Estimates, from a fitted model

For each compound: ML-estimated thermal conductivity [W m⁻¹ K⁻¹]; ML-estimated Debye temperature [K]; ML-estimated formation enthalpy [eV/atom]; ML-estimated melting point [K]; ML-estimated polycrystalline shear modulus [GPa]
CsBiTe₂: 0.57 150 -0.63 1031 14.4
Hg0.1Cd0.9Br2: 0.88 140 -1.03 763 9.4
BeAl₁.₉₇Cr₀.₀₃O₄: 26.8 1000 -3.41 2226 158
Nb₀.₇Ti₀.₃FeSb: 9.2 380 -0.39 1727 83
PtNiSb: 21.4 250 -0.35 1367 50.1
Ca₃SiS: 1.69 370 -1.22 1684 25.9
BrCl₃: 1.06 140 -0.15 201 4.41
Ho2Zr2O7: 1.92 520 -3.84 2556 92
ScGeTe₃: 1.54 190 -0.75 1150 17.2
MnSi2: 10.3 730 -0.28 1498 119
CeErTe: 3.72 180 -1.15 1918 27.6
Al₀.₇In₀.₃As: 8.7 330 -0.50 1487 37.5
BaAl₂SiS₆: 1.08 310 -1.50 1398 22.5
MnSiP₂: 12.5 420 -0.40 1370 40.7
NiCoSb: 22.8 320 -0.17 1231 55
Cd₀.₃₉Hg₀.₆₁Te: 0.96 140 -0.29 1008 14.5